These calculated values have been blurred a little, so none is exact

{"formula": "α-quartz GeO2", "sg": "P3121", "case": "Al on the Ge sublattice in the first coordination shell of Hf at a site normally held by Ge", "xc": "approximate HSE06", "location of ε(0/-1) above the valence band edge [eV]": 1.84}
{"formula": "Y3Al5O12", "sg": "Ia-3d", "case": "Ru migration by the interstitial mechanism, garnet, charge +4, unpaired electrons: 2", "xc": "approximate r2SCAN", "remark": "In r2SCAN a form with the displaced host atom further from the guest, or the host further rearranged, lies up to 0.2 eV below the lowest compact form", "migration enthalpy (in all three dimensions) [eV]": 1.84}
{"formula": "zinc-blende CdTe", "case": "Na at a Cd site next to a missing Cd atom", "xc": "approximate HSE06", "binding energy (positive if they attract) (Na_Cd(-1) + v_Cd(0) → Na_Cd–v_Cd(-1)) [eV]": 0.38}
{"formula": "LaAlO3", "case": "Li(i) in charge state +1, rhombohedral", "xc": "approximate HSE06", "hopping barrier for long-range diffusion (in all three dimensions) [eV]": 0.78}
{"formula": "Ir", "sg": "Fm-3m", "case": "tin migration by the vacancy mechanism, fcc, on Ir's site, paired with a vacancy of Ir", "xc": "approximate r2SCAN", "migration barrier (in all three dimensions) [eV]": 3.29}
{"formula": "monoclinic HfO2", "case": "C on O's site next to S on O's site", "xc": "approximate HSE06", "remark": "a level of C_O–S_O may be missing", "binding energy (attraction positive) for C_O(-2) + S_O(0) → C_O–S_O(-2) [eV]": 0.26}
{"formula": "Hf0.5Zr0.5O2 in hafnia's polar orthorhombic form, with Hf and Zr in alternate (001) planes", "case": "La_Hf-Mg_Hf complex", "xc": "approximate HSE06", "remark": "the host may rearrange around La_Hf–Mg_Hf(+2); the host may rearrange around La_Hf–Mg_Hf(+1)", "ε(+2/+1) above the valence band maximum [eV]": 0.71}
{"formula": "α-quartz SiO2", "case": "Ge substituting for Si in the first coordination shell of one O atom in an interstitial position", "xc": "approximate HSE06", "energy released by the reaction Ge_Si(0) + O_i(0) → Ge_Si–O_i(0) [eV]": 0.15}